Machine-learning estimates, not calculations

corundum (Al2O3), substitutional Re on the Al site in the first coordination shell of the Cu interstitial by surrogate HSE06 (remark: shallow levels aren't counted) → +2/+1 level relative to the VBM 4.07 eV
diamond-cubic Ge [Fd-3m], vacant Ge site and Cl substituting for Ge on neighbouring sites by ML-estimated HSE06 (remark: shallow levels aren't counted) → ε(0/-1) referenced to the valence band edge 0.2 eV
hafnon, HfSiO4, Mn on Si's site next to Re on Hf's site by estimated HSE06 (remark: shallow levels aren't counted) → thermodynamic -1/-2 level above the valence band 4.53 eV
zircon (ZrSiO4), B on Si's site next to interstitial Li by estimated HSE06 (remark: shallow levels aren't counted) → ε(+1/0) referenced to the valence band edge 0.68 eV
zinc-blende GaAs, extra, interstitial chlorine atom beside a V_As vacancy by surrogate HSE06 (remark: shallow levels aren't counted) → thermodynamic charge transition level (0/-1) from the valence band 1.08 eV
orthorhombic Si2N2O, nearest-neighbour pair of the Cd_Si substitutional defect and Nb at a site normally held by Si by surrogate HSE06 (remark: shallow levels aren't counted) → E(-1/-2) − E_VBM 4.67 eV
monoclinic ZrO2, Te on the O sublattice as a nearest neighbour of the Fe-on-Zr substitution by ML-HSE06 (remark: shallow levels aren't counted) → ε(+4/+3) above the valence band maximum 0.87 eV
4H-SiC [P63mc], Li replacing a Si atom next to a Sn_C substitution by surrogate HSE06 (remark: shallow levels aren't counted) → transition level above valence band (+2/+1) 0.56 eV
α-quartz SiO2, fluorine on the oxygen site paired with a K_i interstitial by ML-predicted HSE06 (remark: shallow levels aren't counted) → +2/0 charge-state transition energy above the VBM 3.86 eV
wurtzite gallium nitride, complex of the vanadium interstitial and B incorporated on the Ga sublattice by ML-estimated DFT-HSE06 (remark: shallow levels aren't counted) → (0/+) donor level above the valence band 3.03 eV
monoclinic HfO2 [P21/c], complex of a N atom occupying an O site and Si in place of one O atom by surrogate HSE06 (remark: shallow levels aren't counted) → transition level above valence band (+3/+1) 2.93 eV
rutile TiO2, Cu at a site normally held by Ti with an interstitial Cu atom as its nearest neighbour by ML-estimated HSE06 (remark: shallow levels aren't counted) → transition level for +3/+2 relative to the VBM 0.13 eV